| crystal | symmetry | system | method | remark | result |
|---|---|---|---|---|---|
| triclinic TlP<sub>11</sub>H<sub>10</sub>Br<sub>2</sub>N<sub>2</sub>Cl | P-1 | - | ML-r2SCAN+rVV10 | - | bulk modulus B<sub>0</sub> 13.8 GPa |
| Mg(10-10)–monolayer α-In<sub>2</sub>Se<sub>3</sub> (tetrahedral In down) interface | - | - | ML-r2SCAN+rVV10 with HSE06 band edges | this method failed a lab check | E<sub>c</sub> − E<sub>F</sub> at the interface 0.01 eV |
| Ag2MgGeSe4 | I-4 | - | ML-DFT-r2SCAN | - | static k value 9.7 |
| rhombohedral TlYS<sub>2</sub> | R-3m | temp. 300 K | ML-r2SCAN+rVV10 | - | lattice thermal conductivity κ<sub>l</sub> in the absence of isotopic disorder 2.11 W m-1 K-1 |
| tetragonal Sr<sub>2</sub>Nb<sub>2</sub>GeSi | P4mm | - | ML-DFT-r2SCAN | - | modulus of rigidity (G) 29.8 GPa |
| tetragonal Ca<sub>2</sub>FeSbO<sub>6</sub>(100) slab | I4/m | from the bulk band edges | ML-DFT-HSE06 | - | ionisation energy 7.48 eV |
| cubic Sc<sub>3</sub>SiC(221) slab | Pm-3m | - | ML-RPBE | - | OH adsorption energy using the revised PBE functional of Hammer, Hansen and Nørskov -2.52 eV |
| amorphous Te55Bi39Zr3La3 oxide | - | - | ML-r2SCAN+rVV10 | a learned potential made the glass | Young's modulus E 42.7 GPa |
| orthorhombic Sr<sub>4</sub>SbS<sub>2</sub> | Cmcm | - | ML-DFT-HSE06 | - | estimated electronic band gap 0.00 eV |
| orthorhombic NbPBr<sub>2</sub>F<sub>5</sub> | Immm | - | ML-DFT-r2SCAN | - | high-frequency dielectric constant 2.90 |
| triclinic Ca<sub>8</sub>PbCu<sub>7</sub>F<sub>32</sub> | P1 | - | ML-r2SCAN+U | - | m<sub>h</sub>* 20.0 m₀ |
| Au3TmO6 | P-1 | Zr on Tm's site | ML-DD-RSH-CAM | further charges may be stable; 4f levels left out | (+/0) CTL above the VBM 2.55 eV |
| Rb2CrF6 | I4/mmm | - | ML-DFT-r2SCAN | - | formation energy per atom -2.99 eV per atom |
| film of Zn(0001) on WB(110) | - | - | ML-r2SCAN+rVV10 | this method failed a lab check | W<sub>sep</sub> 1.99 J/m2 |
| tetragonal Ti<sub>7</sub>V<sub>9</sub> | I4/mmm | Va<sub>V</sub><sup>0</sup>, V-rich regime | ML-DFT-r2SCAN | - | formation energy 1.71 eV |
| In<sub>0.125</sub>Al<sub>0.5625</sub>Ga<sub>0.3125</sub>N/CdZnO (Cd fraction 0.0625), coherently strained to (0001)-oriented AlN | - | - | ML-HSE06+SOC | this method failed a lab check | VBM of In<sub>0.125</sub>Al<sub>0.5625</sub>Ga<sub>0.3125</sub>N relative to Cd<sub>0.0625</sub>Zn<sub>0.9375</sub>O -0.40 eV |
| rhombohedral As | R-3m | Hf at infinite dilution | ML-r2SCAN+rVV10 | - | enthalpy of dissolution of the solute from its elemental form -0.21 eV |
| K2Ti(NbO3)6 | R-3 | - | ML-DFT-HSE06 | - | high-frequency dielectric constant 4.82 |
| amorphous Al–Si–Zr–O (17.4 at.% Al, 10.9 at.% Si, 8 at.% Zr and 63.8 at.% O) | - | - | ML-r2SCAN+rVV10 | a learned potential made the glass | mass per unit volume 3.42 g/cm3 |
| monoclinic Mg<sub>4</sub>BeO<sub>5</sub> | C2/m | - | ML-r2SCAN+rVV10 | - | κ<sub>L</sub> (avg., isotopically pure, 300 K, r2SCAN-BTE) 20.4 W m-1 K-1 |
| Co(0001)–monolayer WSi<sub>2</sub>N<sub>4</sub> interface | - | - | ML-r2SCAN+rVV10 | - | unrelaxed work of separation W<sub>sep</sub> 0.47 J/m2 |
| cubic Ba<sub>7</sub>Ru<sub>8</sub>O<sub>24</sub> | Pm-3m | - | ML-DFT-r2SCAN | - | bulk modulus B<sub>0</sub> 172 GPa |
| orthorhombic SrRh<sub>2</sub>Se<sub>4</sub> | Pmmn | Br<sub>Se</sub>, in the growth environment that most promotes this defect | ML-r2SCAN with HSE06 band edges | further charges may be stable | defect formation enthalpy with the Fermi energy at midgap 1.23 eV |
| hexagonal Sr<sub>6</sub>Ni<sub>10</sub>MoO<sub>28</sub> | P-62m | - | ML-r2SCAN+U | - | m<sub>h</sub>* 6.5 m₀ |
| cubic AlSb(110) with a hexagonal NdGa<sub>2</sub>(0001) overlayer | - | - | ML-r2SCAN+rVV10 with HSE06 band edges | this method failed a lab check; 4f levels left out | E<sub>c</sub> − E<sub>F</sub> at the interface 0.94 eV |
| tetragonal MgF<sub>2</sub>(101) on a cubic Ge(111) substrate, coincidence cell 2 | - | - | ML-r2SCAN+rVV10 with HSE06 band edges | - | VBM of MgF<sub>2</sub> relative to Ge -6.21 eV |
| orthorhombic Y<sub>4</sub>Mg<sub>2</sub>Zn<sub>4</sub>AgAu<sub>9</sub> | Cmcm | - | ML-DFT-r2SCAN | - | bulk modulus B<sub>0</sub> 100 GPa |
| SrCdTi2O6 | Fm-3m | (211) surface | ML-DFT-r2SCAN | - | ionisation energy 6.59 eV |
| cubic Ti<sub>3</sub>AlC(100)/cubic LuN(100) interface | - | - | ML-r2SCAN+rVV10 | this method failed a lab check | W<sub>sep</sub> 2.06 J/m2 |
| cubic MgCd<sub>3</sub>O<sub>4</sub> | P-43m | Li<sub>Mg</sub> | ML-r2SCAN with HSE06 band edges | further charges may be stable | (+/0) CTL above the VBM 0.49 eV |
| orthorhombic BaAg<sub>2</sub>SiO<sub>4</sub>(010) slab | I222 | - | ML-DFT-r2SCAN | - | ionisation energy 5.19 eV |
| monoclinic SrCr<sub>3</sub>O<sub>8</sub>(001) slab | C2/m | from the bulk band edges | ML-DFT-HSE06 | - | ionisation energy 5.35 eV |